Surrogate-model predictions

We ran estimated DFT (r2SCAN) on interstitial Hf (Hfᵢ) diffusion in diamond-cubic Ge [No. 227] (neutral) and found that its migration barrier is 1.74 eV.

When interstitial Bi (Biᵢ) diffusion in bixbyite Y₂O₃ [No. 206] (+3 charge state) is calculated with ML-DFT (r2SCAN), the migration barrier is 1.63 eV.

We ran surrogate hybrid DFT (HSE06) on interstitial La (Laᵢ) diffusion in rhombohedral YOF [No. 166] (+3 charge state) and found that its migration barrier is 2.45 eV.

We ran estimated DFT (r2SCAN) on interstitial Pd (Pdᵢ) diffusion in zinc-blende ZnSe [No. 216] (+2 charge state) and found that its migration barrier is 0.58 eV.

We ran surrogate DFT (r2SCAN) on interstitial Ru (Ruᵢ) diffusion in wurtzite GaN [No. 186] (+1 charge state) and found that its migration barrier is 1.24 eV.

We ran surrogate hybrid DFT (HSE06) on interstitial Al (Alᵢ) diffusion in zinc-blende ZnTe [No. 216] (+1 charge state) and found that its migration barrier is 0.95 eV.

We ran ML-predicted DFT (r2SCAN) on Cr migration by the interstitial mechanism in BAs [F-43m] (zinc-blende, charge +1) and found that its migration barrier is 2.12 eV.

We ran ML-estimated DFT (r2SCAN) on O-vacancy-assisted migration of O-site As in wurtzite ZnO [No. 186] (-1 charge state) and found that its migration barrier is 2.9 eV.

When B-vacancy-assisted migration of B-site Ge in zinc-blende BN [No. 216] (-2 charge state) is calculated with ML-predicted DFT (r2SCAN), the migration barrier is 3.72 eV.

When interstitial P (Pᵢ) diffusion in bulk 2H-MoS₂ [No. 194] (+3 charge state) is calculated with ML-estimated hybrid DFT (HSE06), the migration barrier is 1.34 eV.

When C-vacancy-assisted migration of C-site Te in diamond-cubic C [No. 227] (+2 charge state) is calculated with surrogate DFT (r2SCAN), the migration barrier is 10.95 eV.

When interstitial Ta (Taᵢ) diffusion in hexagonal La₂O₃ [No. 164] (+1 charge state) is calculated with estimated hybrid DFT (HSE06), the migration barrier is 1.43 eV.

We ran ML-predicted DFT (r2SCAN) on interstitial Fe (Feᵢ) diffusion in α-quartz SiO₂ [No. 154] (+3 charge state) and found that its migration barrier is 0.25 eV.

We ran ML-DFT (r2SCAN) on interstitial Zr (Zrᵢ) diffusion in ordered zinc-blende SiGe [No. 216] (+2 charge state) and found that its migration barrier is 1.83 eV.

We ran ML-predicted DFT (r2SCAN) on P-vacancy-assisted migration of P-site I in zinc-blende InP [No. 216] (+3 charge state) and found that its migration barrier is 2.42 eV.

We ran ML-estimated DFT (r2SCAN) on As migration by the interstitial mechanism in TiO2 [P42/mnm] (rutile, charge -1) and found that its migration barrier is 1.04 eV.